Machine-learning estimates for known or invented materials:

With ML-r²SCAN+rVV10, we obtain for Sr5Bi2Te3Se5 [P2/c] a hole mass of 0.59 m_e.